Surrogate-model predictions

ML-predicted r2SCAN+rVV10 predicts that TiB(101) deposited on TaNi2(112) has a separation work of 5.05 J/m^2.
ML-predicted r2SCAN+rVV10 predicts that PtSn(10-10) deposited on NiB(010) has a separation work of 1.76 J/m^2.
ML-predicted r2SCAN+rVV10 predicts that Co2MnSi(110) deposited on Xe(100) (remark: this method failed a lab check: work of separation) has a separation work of 0.3 J/m^2.
ML-predicted r2SCAN+rVV10 gives I41md NbAs(103) on P63/mmc Sr(10-11) a separation work of 1.79 J/m^2.